Estimates, from a fitted model

# ML-estimated modulus of elasticity [GPa]
H2 K1 O3 Rb1 S1 is 25.4
Li3Mn0.05Hg0.95 is 26.0
Ni$_{0.98}$Mo$_{0.02}$ is 219
Mn1 Os1 is 385
C2 Hf3 Si1 is 320
Er1.25Lu0.75Ni3B6 (Cmmm) is 289
Mn$_{0.75}$Co$_{0.25}$ is 214
B2 C1 Dy1 Pd2 is 177